ML estimates for possibly hypothetical materials (not simulated directly).

Within ML-r2SCAN, Ta8TiSnP4 (P-6m2) is found to have a plasma frequency of 2.67 eV.